ML estimates for known or invented materials (not first-principles results):

According to ML-r²SCAN+D3, Ga14S39Si47 glass (remark: a learned potential made the glass) has a ΔE_form of -0.36 eV atom⁻¹.